AlP0.1875Sb0.8125/Zn0.5625Mg0.4375Se0.125Te0.875 on GaSb(001) by ML-HSE06 + spin-orbit coupling (remark: this method failed a lab check) -> valence band lineup (AlP$_{0.1875}$Sb$_{0.8125}$ measured from Zn$_{0.5625}$Mg$_{0.4375}$Se$_{0.125}$Te$_{0.875}$) 0.7 eV
In$_{0.1875}$Al$_{0.125}$Ga$_{0.6875}$As$_{0.4375}$P$_{0.5625}$/In$_{0.125}$Al$_{0.5625}$Ga$_{0.3125}$P heterojunction grown on GaP(001) by ML-HSE06 + spin-orbit coupling (remark: this method failed a lab check) -> valence band lineup (In$_{0.1875}$Al$_{0.125}$Ga$_{0.6875}$As$_{0.4375}$P$_{0.5625}$ measured from In$_{0.125}$Al$_{0.5625}$Ga$_{0.3125}$P) 0.6 eV
AlAsSb (Sb content 81.25%)/In$_{0.1875}$Al$_{0.25}$Ga$_{0.5625}$As$_{0.3125}$Sb$_{0.6875}$ heterojunction grown on GaSb(001) by ML-HSE06 + spin-orbit coupling (remark: this method failed a lab check) -> valence band lineup (AlAs$_{0.1875}$Sb$_{0.8125}$ measured from In$_{0.1875}$Al$_{0.25}$Ga$_{0.5625}$As$_{0.3125}$Sb$_{0.6875}$) -0.3 eV
InGaAs (In content 12.5%)/Al$_{0.375}$Ga$_{0.625}$As$_{0.6875}$Sb$_{0.3125}$ heterojunction grown on AlP(110) by ML-HSE06 + spin-orbit coupling (remark: this method failed a lab check) -> valence band lineup (In$_{0.125}$Ga$_{0.875}$As measured from Al$_{0.375}$Ga$_{0.625}$As$_{0.6875}$Sb$_{0.3125}$) -0.3 eV
AlGaP (Al content 56.25%)/AlGaP (Al content 12.5%) heterojunction grown on GaAs(110) by ML-HSE06 + spin-orbit coupling (remark: this method failed a lab check) -> valence band lineup (Al$_{0.5625}$Ga$_{0.4375}$P measured from Al$_{0.125}$Ga$_{0.875}$P) -0.3 eV
InAsP (P content 6.25%)/Hg$_{0.4375}$Cd$_{0.1875}$Mg$_{0.375}$Se heterojunction grown on InP(001) by ML-HSE06 + spin-orbit coupling (remark: this method failed a lab check) -> valence band lineup (InAs$_{0.9375}$P$_{0.0625}$ measured from Hg$_{0.4375}$Cd$_{0.1875}$Mg$_{0.375}$Se) 0.8 eV
GaSb/AlAsSb (Sb content 37.5%) heterojunction grown on InP(001) by ML-HSE06 + spin-orbit coupling (remark: this method failed a lab check) -> valence band lineup (GaSb measured from AlAs$_{0.625}$Sb$_{0.375}$) 1.0 eV
Al$_{0.125}$Ga$_{0.875}$As$_{0.5625}$Sb$_{0.4375}$/In$_{0.4375}$Ga$_{0.5625}$As$_{0.8125}$P$_{0.1875}$ heterojunction grown on InP(001) by ML-HSE06 + spin-orbit coupling (remark: this method failed a lab check) -> valence band lineup (Al$_{0.125}$Ga$_{0.875}$As$_{0.5625}$Sb$_{0.4375}$ measured from In$_{0.4375}$Ga$_{0.5625}$As$_{0.8125}$P$_{0.1875}$) 0.3 eV
CdMgTe (Cd content 37.5%)/Cd$_{0.0625}$Mg$_{0.9375}$Se$_{0.375}$Te$_{0.625}$ heterojunction grown on CdSe$_{0.625}$Te$_{0.375}$(001) by ML-HSE06 + spin-orbit coupling (remark: this method failed a lab check) -> valence band lineup (Cd$_{0.375}$Mg$_{0.625}$Te measured from Cd$_{0.0625}$Mg$_{0.9375}$Se$_{0.375}$Te$_{0.625}$) 0.5 eV
InAs/In$_{0.25}$Ga$_{0.75}$As$_{0.0625}$Sb$_{0.9375}$ heterojunction grown on In$_{0.125}$Al$_{0.875}$Sb(001) by ML-HSE06 + spin-orbit coupling (remark: this method failed a lab check) -> valence band lineup (InAs measured from In$_{0.25}$Ga$_{0.75}$As$_{0.0625}$Sb$_{0.9375}$) -0.5 eV
Hg0.1875Zn0.8125S0.125Te0.875/GaAs0.6875Sb0.3125 on GaAs(001) by ML-HSE06 + spin-orbit coupling (remark: this method failed a lab check) -> valence band lineup (Hg$_{0.1875}$Zn$_{0.8125}$S$_{0.125}$Te$_{0.875}$ measured from GaAs$_{0.6875}$Sb$_{0.3125}$) -0.1 eV
AlGaAs (Al content 93.75%)/MgSSe (Se content 31.25%) heterojunction grown on GaAs(110) by ML-HSE06 + spin-orbit coupling (remark: this method failed a lab check) -> valence band lineup (Al$_{0.9375}$Ga$_{0.0625}$As measured from MgS$_{0.6875}$Se$_{0.3125}$) 1.9 eV
SiGe (Ge content 75%)/Zn$_{0.5}$Mg$_{0.5}$S$_{0.875}$Se$_{0.125}$ heterojunction grown on Si$_{0.25}$Ge$_{0.75}$(001) by ML-HSE06 + spin-orbit coupling (remark: this method failed a lab check) -> valence band lineup (Si$_{0.25}$Ge$_{0.75}$ measured from Zn$_{0.5}$Mg$_{0.5}$S$_{0.875}$Se$_{0.125}$) 2.2 eV
CdSSe (Se content 56.25%)/In$_{0.3125}$Al$_{0.6875}$As$_{0.75}$Sb$_{0.25}$ heterojunction grown on GaSb(001) by ML-HSE06 + spin-orbit coupling (remark: this method failed a lab check) -> valence band lineup (CdS$_{0.4375}$Se$_{0.5625}$ measured from In$_{0.3125}$Al$_{0.6875}$As$_{0.75}$Sb$_{0.25}$) -1.1 eV
MgSe/InP on GaSb(001) by ML-HSE06 + spin-orbit coupling (remark: this method failed a lab check) -> valence band lineup (MgSe measured from InP) -1.4 eV
MgSeTe (Te content 31.25%)/Zn$_{0.375}$Cd$_{0.0625}$Mg$_{0.5625}$Se$_{0.8125}$Te$_{0.1875}$ heterojunction grown on InAs(001) by ML-HSE06 + spin-orbit coupling (remark: this method failed a lab check) -> valence band lineup (MgSe$_{0.6875}$Te$_{0.3125}$ measured from Zn$_{0.375}$Cd$_{0.0625}$Mg$_{0.5625}$Se$_{0.8125}$Te$_{0.1875}$) -0.2 eV
GaSb/In$_{0.4375}$Al$_{0.5625}$As$_{0.875}$Sb$_{0.125}$ heterojunction grown on GaSb(110) by ML-HSE06 + spin-orbit coupling (remark: this method failed a lab check) -> valence band lineup (GaSb measured from In$_{0.4375}$Al$_{0.5625}$As$_{0.875}$Sb$_{0.125}$) 0.6 eV
GaAs/GaSb heterojunction grown on InP(001) by ML-HSE06 + spin-orbit coupling (remark: this method failed a lab check) -> valence band lineup (GaAs measured from GaSb) -0.7 eV
In0.1875Al0.75Ga0.0625As/Al0.25Ga0.75As0.375P0.625 on In0.25Ga0.75As(001) by ML-HSE06 + spin-orbit coupling (remark: this method failed a lab check) -> valence band lineup (In$_{0.1875}$Al$_{0.75}$Ga$_{0.0625}$As measured from Al$_{0.25}$Ga$_{0.75}$As$_{0.375}$P$_{0.625}$) -0.2 eV
MgSTe (Te content 6.25%)/CdMgS (Cd content 68.75%) heterojunction grown on GaAs(110) by ML-HSE06 + spin-orbit coupling (remark: this method failed a lab check) -> valence band lineup (MgS$_{0.9375}$Te$_{0.0625}$ measured from Cd$_{0.6875}$Mg$_{0.3125}$S) 0.0 eV
GaAs/Al$_{0.625}$Ga$_{0.375}$As$_{0.75}$P$_{0.25}$ heterojunction grown on GaAs$_{0.75}$Sb$_{0.25}$(001) by ML-HSE06 + spin-orbit coupling (remark: this method failed a lab check) -> valence band lineup (GaAs measured from Al$_{0.625}$Ga$_{0.375}$As$_{0.75}$P$_{0.25}$) 0.4 eV
In0.375Ga0.625As0.4375Sb0.5625/In0.1875Ga0.8125Sb on InAs(001) by ML-HSE06 + spin-orbit coupling (remark: this method failed a lab check) -> valence band lineup (In$_{0.375}$Ga$_{0.625}$As$_{0.4375}$Sb$_{0.5625}$ measured from In$_{0.1875}$Ga$_{0.8125}$Sb) -0.3 eV
SiGe (Ge content 31.25%)/SiSn (Sn content 3.125%) heterojunction grown on Si$_{0.5}$Ge$_{0.5}$(001) by ML-HSE06 + spin-orbit coupling (remark: this method failed a lab check) -> valence band lineup (Si$_{0.6875}$Ge$_{0.3125}$ measured from Si$_{0.96875}$Sn$_{0.03125}$) 0.1 eV
InGaP (In content 93.75%)/CdSTe (Te content 18.75%) heterojunction grown on InP(001) by ML-HSE06 + spin-orbit coupling (remark: this method failed a lab check) -> valence band lineup (In$_{0.9375}$Ga$_{0.0625}$P measured from CdS$_{0.8125}$Te$_{0.1875}$) 0.3 eV
InP/AlSb heterojunction grown on GaAs(001) by ML-HSE06 + spin-orbit coupling (remark: this method failed a lab check) -> valence band lineup (InP measured from AlSb) -1.0 eV
In0.5625Ga0.4375As/InAs0.625P0.375 on Zn0.625Cd0.375Se(001) by ML-HSE06 + spin-orbit coupling (remark: this method failed a lab check) -> valence band lineup (In$_{0.5625}$Ga$_{0.4375}$As measured from InAs$_{0.625}$P$_{0.375}$) 0.1 eV
ZnCdTe (Zn content 62.5%)/InP heterojunction grown on GaAs$_{0.0625}$Sb$_{0.9375}$(001) by ML-HSE06 + spin-orbit coupling (remark: this method failed a lab check) -> valence band lineup (Zn$_{0.625}$Cd$_{0.375}$Te measured from InP) 0.3 eV
InGaN (In content 6.25%)/CdZnO (Cd content 12.5%) heterojunction grown on ZnO(0001) by ML-HSE06 + spin-orbit coupling (remark: this method failed a lab check) -> valence band lineup (In$_{0.0625}$Ga$_{0.9375}$N measured from Cd$_{0.125}$Zn$_{0.875}$O) -0.1 eV
In$_{0.625}$Al$_{0.375}$As$_{0.5}$Sb$_{0.5}$/In$_{0.125}$Al$_{0.125}$Ga$_{0.75}$As$_{0.5}$Sb$_{0.5}$ heterojunction grown on GaSb(001) by ML-HSE06 + spin-orbit coupling (remark: this method failed a lab check) -> valence band lineup (In$_{0.625}$Al$_{0.375}$As$_{0.5}$Sb$_{0.5}$ measured from In$_{0.125}$Al$_{0.125}$Ga$_{0.75}$As$_{0.5}$Sb$_{0.5}$) -0.2 eV
InAlSb (In content 56.25%)/GaSb heterojunction grown on GaSb(001) by ML-HSE06 + spin-orbit coupling (remark: this method failed a lab check) -> valence band lineup (In$_{0.5625}$Al$_{0.4375}$Sb measured from GaSb) 0.0 eV
InGaSb (In content 12.5%)/InAs heterojunction grown on InP(001) by ML-HSE06 + spin-orbit coupling (remark: this method failed a lab check) -> valence band lineup (In$_{0.125}$Ga$_{0.875}$Sb measured from InAs) 0.8 eV
GeSn (Sn content 12.5%)/Al$_{0.5}$Ga$_{0.5}$As$_{0.9375}$P$_{0.0625}$ heterojunction grown on Si(110) by ML-HSE06 + spin-orbit coupling (remark: this method failed a lab check) -> valence band lineup (Ge$_{0.875}$Sn$_{0.125}$ measured from Al$_{0.5}$Ga$_{0.5}$As$_{0.9375}$P$_{0.0625}$) 1.2 eV